# Neural-network predictions for materials that may not exist

With ML-HSE06, we obtain for Ge₂Te₃ [Cm] an estimated energy band gap of 1.29 eV.
Calculations on MgAl₂As₂Se [Pmn2₁] with ML-HSE06 yield an estimated energy band gap of 2.58 eV.
Calculations on Sr₃Zn₂Sc₂P₂O₅ [I4/mmm] with ML-HSE06 yield an estimated energy band gap of 1.71 eV.
Calculations on B₁₆H₃₂ZnI₁₄O₆ [P-1] with ML-HSE06 yield an estimated energy band gap of 3.74 eV.
Calculations on RaCa(BO3)F [C2] with ML-HSE06 yield an estimated energy band gap of 5.47 eV.
Calculations on the lithium zinc chloride LiZnCl₃ [C2/m] with ML-HSE06+D3 yield an estimated energy band gap of 6.08 eV.
With ML-HSE06, we obtain for the niobium tungsten selenide NbWSe₄ [P-6m2] an estimated energy band gap of 0.00 eV.
With ML-HSE06, we obtain for MgZr₂CN₂ [Cmc2₁] an estimated energy band gap of 1.01 eV.